Estimates, from a fitted model

# ML-estimated band gap [eV]; ML-estimated Debye temperature Θ_D [kelvins]; ML-estimated melting temperature [kelvins]; ML-estimated thermal conductivity [W/(m K)]
Cs3TaP4O14 4.96 290 1240 1.4
TiP2O2.9In0.1Cl8 2.65 184 412 1.1
CsTi0.7W1.3O6 (cesium titanium tungsten oxide) (Fd-3m) 3.31 324 1470 1.3
Na3TeClO4 3.99 313 1129 2.0
Sb0.8Ta0.2AsO3 3.27 261 909 1.3
Mn0.04TePb0.96 0.35 167 1171 1.8
Zn0.3Hg0.7Se (zinc mercury selenide) 0.47 171 1146 0.9
Rb2SrBr2F2 6.85 195 998 0.9
Cmcm CsGd2Ag3O5 3.04 232 1510 1.3
AlTlSe0.9S1.1 2.28 183 1107 0.8
Sr2Si0.95Ge0.05O4 6.33 456 2118 1.9
P0.06V0.94Zn2BiO6 2.51 326 1164 1.5
K0.8Na0.2GdPdO3 1.70 364 1667 2.6
Ca5Mo2N7 2.26 427 1794 5.5
Al0.75Y0.25N (aluminum yttrium nitride) 4.37 668 2179 6.4
NdAsO3 3.58 363 1464 2.3